Machine-learning estimates, not calculations

Formula; Theory; Remark; Work of separation W_sep [J/m2]
Ce(001)/MoO2(010) interface; ML-estimated r²SCAN+rVV10; this method has passed no lab check, and failed one on pairs that react; 3.23
ZnWO4(110)/SrNb2O6(101) interface; ML-estimated r²SCAN+rVV10; -; 1.35
Cr3C(011)/ZnGeN2(010) interface; ML-estimated r²SCAN+rVV10; this method failed a lab check: work of separation; 3.65
P4/nmm BaHCl(001) on I-42d AgInS2(101); ML-estimated r²SCAN+rVV10; -; 0.32